Sr₂SnS₄(010) [Ama2]/hafnium(0001) [P6₃/mmc] junction; ML-r2SCAN+rVV10 (remark: this method failed a lab check); ideal work of separation (W_sep) 2.53 J/m^2
Im-3m Na(110) on P21/c La2Si2O7(001); ML-r2SCAN+rVV10 (remark: this method failed a lab check); ideal work of separation (W_sep) 0.72 J/m^2
Fm-3m Au(111) on P42/nmc Zn3P2(001); ML-r2SCAN+rVV10 (remark: this method failed a lab check); ideal work of separation (W_sep) 1.33 J/m^2
boron nitride (110) [F-43m]/AlGaAs₂(100) [P-4m2] [zincblende (110)] junction; ML-r2SCAN+rVV10 (remark: this method failed a lab check); ideal work of separation (W_sep) 0.44 J/m^2
P63/mmc Co(0001) on P21/c La2Si2O7(011); ML-r2SCAN+rVV10 (remark: this method failed a lab check); ideal work of separation (W_sep) 0.89 J/m^2
SRO(010) [Pnma]/lead selenide (100) [Fm-3m] junction; ML-r2SCAN+rVV10 (remark: this method failed a lab check); ideal work of separation (W_sep) 1.46 J/m^2
F-43m BP(111)A on R-3c AlF3(10-11); ML-r2SCAN+rVV10 (remark: this method failed a lab check); ideal work of separation (W_sep) 0.92 J/m^2
sodium chloride (110) [Fm-3m]/silicon(100) [Fd-3m] junction, fit 2; ML-r2SCAN+rVV10 (remark: this method failed a lab check); ideal work of separation (W_sep) 0.50 J/m^2
scandium vanadate (100) [I4₁/amd]/cadmium telluride (110) [F-43m] junction; ML-r2SCAN+rVV10 (remark: this method failed a lab check); ideal work of separation (W_sep) 0.34 J/m^2
dizirconium silicide (101) [I4/mcm]/magnesium chloride (0001) [P-3m1] junction; ML-r2SCAN+rVV10 (remark: this method failed a lab check); ideal work of separation (W_sep) 0.27 J/m^2
Pn-3m Cu2O(111) on P-3m1 BaMg2P2(0001), fit 3; ML-r2SCAN+rVV10 (remark: this method failed a lab check); ideal work of separation (W_sep) 1.64 J/m^2
barium telluride (100) [Fm-3m]/potassium(110) [Im-3m] junction; ML-r2SCAN+rVV10 (remark: this method failed a lab check); ideal work of separation (W_sep) 0.41 J/m^2
scandium(III) telluride (001) [Fddd]/Sr₂In₂O₅(100) [Ima2] junction; ML-r2SCAN+rVV10 (remark: this method failed a lab check); ideal work of separation (W_sep) 1.79 J/m^2
silica(10-10) [P3₂21]/copper(110) [Fm-3m] junction, fit 4; ML-r2SCAN+rVV10 (remark: this method failed a lab check); ideal work of separation (W_sep) 2.29 J/m^2
P63/mmc RhTe(10-11) on R-3m YOF(0001); ML-r2SCAN+rVV10 (remark: this method failed a lab check); ideal work of separation (W_sep) 0.35 J/m^2
P4/nmm BiOI(001) on P42/mmc PtS(101); ML-r2SCAN+rVV10 (remark: this method failed a lab check); ideal work of separation (W_sep) 0.36 J/m^2
silicon disulfide (010) [Ibam]/La₂BiO₂(101) [I4/mmm] junction; ML-r2SCAN+rVV10 (remark: this method failed a lab check); ideal work of separation (W_sep) 0.42 J/m^2
Fm-3m TbTe(100) on Pnma Ru2Si(001), fit 2; ML-r2SCAN+rVV10 (remark: this method failed a lab check); ideal work of separation (W_sep) 2.30 J/m^2
P4/mbm YB4(110) on R-3m Sr3P2O8(01-12); ML-r2SCAN+rVV10 (remark: this method failed a lab check); ideal work of separation (W_sep) 1.40 J/m^2
lithium(100) [Im-3m]/mercuric iodide (001) [P4₂/nmc] junction; ML-r2SCAN+rVV10 (remark: this method failed a lab check); ideal work of separation (W_sep) 1.67 J/m^2
ruthenium diarsenide (010) [Pnnm]/manganese(II) fluoride (101) [P4₂/mnm] junction; ML-r2SCAN+rVV10 (remark: this method failed a lab check); ideal work of separation (W_sep) 0.66 J/m^2
zinc sulfide (110) [F-43m]/Sc₂InN(0001) [P6₃/mmc] junction; ML-r2SCAN+rVV10 (remark: this method failed a lab check); ideal work of separation (W_sep) 2.80 J/m^2
hafnium carbide (100) [Fm-3m]/neodymium aluminate (01-12) [R-3c] junction; ML-r2SCAN+rVV10 (remark: this method failed a lab check); ideal work of separation (W_sep) 1.33 J/m^2
bismuth telluride (0001) [R-3m]/copper vanadium selenide (110) [P-43m] junction; ML-r2SCAN+rVV10 (remark: this method failed a lab check); ideal work of separation (W_sep) 0.43 J/m^2
P-3m1 CaMg2Bi2(0001) on Fm-3m LaP(100); ML-r2SCAN+rVV10 (remark: this method failed a lab check); ideal work of separation (W_sep) 0.93 J/m^2
copper(111) [Fm-3m]/silver chloride (100) [Fm-3m] junction; ML-r2SCAN+rVV10 (remark: this method failed a lab check); ideal work of separation (W_sep) 1.22 J/m^2
R-3m RbSmO2(0001) on F-43m ZrCoBi(110); ML-r2SCAN+rVV10 (remark: this method failed a lab check); ideal work of separation (W_sep) 0.30 J/m^2
Pbca ZnSb(001) on Pnma Sb2S3(100); ML-r2SCAN+rVV10 (remark: this method failed a lab check); ideal work of separation (W_sep) 0.30 J/m^2
Fm-3m YSb(100) on P63/mmc Co(0001); ML-r2SCAN+rVV10 (remark: this method failed a lab check); ideal work of separation (W_sep) 2.14 J/m^2
P63mc ZnO(0001)A on I4/mmm KAgO(110); ML-r2SCAN+rVV10 (remark: this method failed a lab check); ideal work of separation (W_sep) 1.12 J/m^2
TmAu(110) [Pm-3m]/CaSnF₆(01-12) [R-3] junction; ML-r2SCAN+rVV10 (remark: this method failed a lab check); ideal work of separation (W_sep) 2.69 J/m^2
ruthenium monosilicide (100) [P2₁3]/praseodymium oxychloride (001) [P4/nmm] junction; ML-r2SCAN+rVV10 (remark: this method failed a lab check); ideal work of separation (W_sep) 0.59 J/m^2